Crystal; Symmetry; Method; Result
Rb3GeF7; No. 127; ML-HSE06; electronic permittivity 2.02
Cs3ZnBr5; I4/mcm; ML-r²SCAN and r²SCAN+rVV10; electronic permittivity 2.87
MnCa2O3; No. 139; ML-r²SCAN+U and HSE06; electronic permittivity 3.70
Bi24Sb2O41; No. 16; ML-r2SCAN; electronic permittivity 5.70
Sr6LaInB6O18; No. 148; ML-HSE06; electronic permittivity 3.00
BaSrTeO; R3m; ML-HSE06; electronic permittivity 4.74
SrBe2AlS4; Pmn21; ML-r2SCAN; electronic permittivity by r2SCAN 5.35
AlZn4GaO8; R-3; ML-r2SCAN; electronic permittivity by r2SCAN 4.56
MgBPO5; No. 152; ML-HSE06; electronic permittivity 2.51
Ni6Pm3Ge2B2Cl3O16; No. 1; ML-r2SCAN; electronic permittivity 4.01
SnSeS; No. 2; ML-r2SCAN; electronic permittivity by r2SCAN 6.72
ordered NaSn0.5Ge0.5P; No. 26; ML-HSE06; electronic permittivity 8.9
Rb2Fe4H4Cl9; P1; ML-HSE06; electronic permittivity 2.95
CoNd3O6; No. 36; ML-r²SCAN+U and HSE06; electronic permittivity 4.15
CrTlP2Se7; No. 5; ML-HSE06; electronic permittivity 7.21
BaAu2SiCuS3; No. 1; ML-r²SCAN and r²SCAN+rVV10; electronic permittivity 7.46
CaSiTeO6; P312; ML-HSE06; electronic permittivity 3.11
BOF; No. 62; ML-HSE06; electronic permittivity 2.04
AlFrCaF6; No. 163; ML-HSE06; electronic permittivity 1.97
WCu4O5; No. 82; ML-r2SCAN; electronic permittivity by r2SCAN 6.60
Mg3Se2S; No. 9; ML-r2SCAN; electronic permittivity 4.09
NbAlSr2O6; No. 12; ML-r2SCAN; electronic permittivity 4.29
NaRbSO4; No. 62; ML-HSE06; electronic permittivity 2.20
Li2B6O9F2; No. 9; ML-r2SCAN; electronic permittivity by r2SCAN 2.22